Rough figures, taken from calculations and perturbed at random

crystal; symmetry; system; functional; remark; result
α-BeO; -; beryllium vacancy; approximate HSE06; -; position of the 0/-1 level above the VBM 2.09 eV
zinc-blende GaAs; -; one Mg atom in place of a host Ga atom paired with the Si_As substitutional defect at nearest-neighbour distance; approximate HSE06; -; stabilization energy of the pair in Mg_Ga(-1) + Si_As(-1) → Mg_Ga–Si_As(-2) -0.98 eV
ZnSe; F-43m; interstitial silicon diffusion, zinc-blende, charge 0; approximate HSE06; -; long-range migration barrier (in all three dimensions) 0.24 eV
anatase TiO2; -; vacancy of O next to interstitial H; approximate HSE06; -; binding energy evaluated at the host's own trapped hole's level -0.11 eV
monoclinic HfO2; -; W on the Hf sublattice directly beside S substituting for O; approximate HSE06; "S_O–W_Hf(+8) may not be converged; the host may rearrange around S_O–W_Hf(+8); the host may rearrange around S_O(+6); S_O(+6) may not be converged; a level of S_O–W_Hf may be missing"; binding energy of the +8 complex -1.84 eV
α-quartz SiO2; -; Mg on Si's site next to interstitial Cu; approximate HSE06; Mg_Si–Cu_i can rearrange into a lower defect; complex binding energy for total charge -1 2.68 eV
wurtzite AlN; -; Ca at an Al site paired with a Si atom occupying an Al site; approximate HSE06; -; binding energy for Ca_Al(-1) + Si_Al(+1) → Ca_Al–Si_Al(0) 0.76 eV
monoclinic ZrO2; -; Al_Zr substitutional defect adjacent to the Si-on-Zr substitution; approximate HSE06; the host may rearrange around Al_Zr–Si_Zr(+1); binding energy (attraction positive) for Al_Zr(0) + Si_Zr(+1) → Al_Zr–Si_Zr(+1) 0.88 eV